Rough figures, taken from calculations and perturbed at random

4H-SiC (P63mc), complex of a Cl_C substitution and Ga substituting for Si by approximate HSE06 → binding energy at E_F = the valence band's top 1.96 eV
InGaZnO4 (P2/m), Mg_Zn-N_O pair, an ordered alloy by approximate HSE06 → binding energy in the neutral charge state -0.21 eV
Hf0.5Zr0.5O2 in hafnia's polar orthorhombic form, with Hf and Zr in alternate (001) planes, complex of C at an O site and a H interstitial by approximate HSE06 → association energy for C_O(-2) + H_i(-1) → C_O–H_i(-3) -0.09 eV
o-HfO2 (Pca21), complex of Al in place of one Hf atom and an O vacancy by approximate HSE06 → binding energy in the neutral charge state 4.02 eV
zinc-blende GaAs (F-43m), nearest-neighbor pair of a tellurium atom occupying an arsenic site and gallium replacing an arsenic atom by approximate HSE06 → neutral complex dissociation energy 0.81 eV
diamond, P on C's site next to interstitial C by approximate HSE06 (remark: the host may rearrange around P_C–C_i(-1)) → binding energy with the Fermi level at the conduction band's bottom 5.86 eV
β-Ga2O3, iron replacing a gallium atom next to zinc at a gallium site by approximate HSE06 → energy released by the reaction Fe_Ga(0) + Zn_Ga(-1) → Fe_Ga–Zn_Ga(-1) -0.3 eV
α-quartz SiO2, C in place of one O atom paired with a K atom at an interstitial site by approximate HSE06 (remark: C_O–K_i(+2) may not be converged) → energy released by the reaction C_O(+1) + K_i(+1) → C_O–K_i(+2) 0.37 eV